| compound | symmetry | theory | saturation magnetic polarisation Js [T] |
|---|---|---|---|
| Ti2MnN (titanium manganese nitride) | P4/mmm | ML-DFT (r2SCAN) | 0.188 |